Neural-network predictions (not first-principles results)

Calculations on amorphous Al0.7Ga0.3O1.5 on GaN with ML-r2SCAN with hybrid band edges (remark: a learned potential made the glass; this method failed a lab check) yield a conduction-band offset (insulator minus the semiconductor) of 1.74 eV. Calculations on the amorphous Al0.6Sr0.4O1.3/4H-SiC interface with ML-r2SCAN with hybrid band edges (remark: a learned potential made the glass; this method failed a lab check) yield a conduction-band offset (insulator minus the semiconductor) of 0.70 eV. With ML-r2SCAN with hybrid band edges, we obtain for the amorphous Ga0.8Al0.2O1.5/4H-SiC interface (remark: a learned potential made the glass; this method failed a lab check) a conduction-band offset (insulator minus the semiconductor) of -0.76 eV. With ML-r2SCAN with hybrid band edges, we obtain for amorphous Al0.5Sm0.5O1.09N0.27 on Si3Ge (remark: a learned potential made the glass; this method failed a lab check; 4f levels left out) a conduction-band offset (insulator minus the semiconductor) of 1.70 eV. Calculations on amorphous Sn0.6Ge0.4O2 on monolayer WS2 with ML-r2SCAN with hybrid band edges (remark: a learned potential made the glass; this method failed a lab check) yield a conduction-band offset (insulator minus the semiconductor) of -1.45 eV. Calculations on the amorphous Ti0.7Al0.3O1.59N0.18/GaAs interface with ML-r2SCAN with hybrid band edges (remark: a learned potential made the glass; this method failed a lab check) yield a conduction-band offset (insulator minus the semiconductor) of 0.69 eV. Calculations on amorphous Nd1S1.09N0.27 on GaAs with ML-r2SCAN with hybrid band edges (remark: a learned potential made the glass; this method failed a lab check; 4f levels left out) yield a conduction-band offset (insulator minus the semiconductor) of 0.92 eV. With ML-r2SCAN with hybrid band edges, we obtain for the amorphous GexHf1−xO2 (x = 0.9)/GaN interface (remark: a learned potential made the glass; this method failed a lab check) a conduction-band offset (insulator minus the semiconductor) of 1.08 eV. With ML-r2SCAN with hybrid band edges, we obtain for the amorphous InBO3/GaN interface (remark: a learned potential made the glass; this method failed a lab check) a conduction-band offset (insulator minus the semiconductor) of 0.13 eV. With ML-r2SCAN with hybrid band edges, we obtain for the amorphous La0.7Hf0.3O1.65/4H-SiC interface (remark: a learned potential made the glass; this method failed a lab check) a conduction-band offset (insulator minus the semiconductor) of 0.38 eV. With ML-r2SCAN with hybrid band edges, we obtain for amorphous AlSmO3 on 3C-SiC (remark: a learned potential made the glass; this method failed a lab check; 4f levels left out) a conduction-band offset (insulator minus the semiconductor) of 2.89 eV. Calculations on the amorphous TixSn1−xO2 (x = 0.9)/GaN interface with ML-r2SCAN with hybrid band edges (remark: a learned potential made the glass; this method failed a lab check) yield a conduction-band offset (insulator minus the semiconductor) of 0.52 eV.